# Predictions of a model fitted to DFT for materials that may not exist (not simulated directly)

Calculations on the (101) surface of SmFe2Si2 in #139 with ML-DFT (r2SCAN) yield a surface energy of 1.91 J/m^2. Calculations on K4ErNp3S8 in R-3m with ML-r2SCAN+rVV10 yield a hole effective mass mp* of 1.06 m₀. With ML-r2SCAN+rVV10, we obtain for glassy Ge–Te–S (13 at.% Ge, 48 at.% Te and 39 at.% S) (remark: a learned potential made the glass) a density ρ of 4.36 g/cm^3. Calculations on V8Ga3Ir3W2 in R-3m with ML-DFT (r2SCAN) yield a K0 of 236 GPa.